Estimated by a model fitted to DFT

orthorhombic YF<sub>3</sub>, interstitial Co diffusion, charge state +2 by ML-predicted DFT (r2SCAN) => migration barrier 1.75 eV
SiC in F-43m, Fe migration by the vacancy mechanism, 3C, on Si's site, paired with a vacancy of Si, charge +2 by estimated DFT (r2SCAN) => migration barrier 6.03 eV
zinc blende BAs, interstitial vanadium diffusion, charge state +4 by estimated DFT (r2SCAN) => migration barrier 2.52 eV
diamond-cubic Ge, interstitial Ta diffusion, charge state 0 by ML-predicted DFT (r2SCAN) => migration barrier 1.78 eV